Estimated by a model fitted to DFT

- WS2 [P63/mmc], Ta migration by the interstitial mechanism, bulk 2H, charge +3: ML-estimated DFT-r2SCAN migration barrier 1.53 eV
- rutile titanium dioxide [P42/mnm, tetragonal], v_{O}-mediated F_{O} diffusion, q = +3: estimated DFT-HSE06 migration barrier 1.05 eV
- 3C-silicon carbide [F-43m, cubic], interstitial cobalt diffusion, q = +2: ML-DFT-HSE06 migration barrier 2.48 eV
- zincblende indium phosphide [F-43m, cubic], interstitial molybdenum diffusion, q = +3: estimated DFT-r2SCAN migration barrier 1.72 eV
- zincblende gallium phosphide [F-43m, cubic], v_{P}-mediated N_{P} diffusion, q = +3: ML-DFT-HSE06 migration barrier 2.29 eV
- wurtzite beryllium oxide [P63mc, hexagonal], v_{Be}-mediated Hf_{Be} diffusion, q = 0: estimated DFT-HSE06 migration barrier 2.47 eV
- tetragonal zirconia [P42/nmc, tetragonal], interstitial beryllium diffusion, q = +2: ML-predicted DFT-HSE06 migration barrier 1.03 eV
- zincblende cadmium telluride [F-43m, cubic], interstitial tantalum diffusion, q = +1: ML-DFT-r2SCAN migration barrier 0.95 eV
- zircon-type hafnium silicate [I41/amd, tetragonal], v_{O}-mediated C_{O} diffusion, q = +2: ML-predicted DFT-r2SCAN migration barrier 2.29 eV
- α-quartz germanium dioxide [P3121, trigonal], interstitial carbon diffusion, q = +2: estimated DFT-r2SCAN migration barrier 1.29 eV
- tetragonal tin monoxide [P4/nmm, tetragonal], interstitial antimony diffusion, q = +1: ML-DFT-r2SCAN migration barrier 0.71 eV
- diamond-cubic silicon [Fd-3m, cubic], interstitial tin diffusion, q = -1: ML-estimated DFT-r2SCAN migration barrier 0.74 eV